ML-r2SCAN+rVV10 with HSE06 band edges predicts that the PbTi3O7(001) (P21/m)/AlN(11-20) (P63mc) heterojunction, lattice match 3 has a ΔEv (PbTi3O7 relative to AlN) of -0.07 eV.
ML-r2SCAN+rVV10 with HSE06 band edges predicts that the InTaO4(110) (P2/c)/Ba3W2O9(01-12) (R-3c) heterojunction has a ΔEv (InTaO4 relative to Ba3W2O9) of -0.07 eV.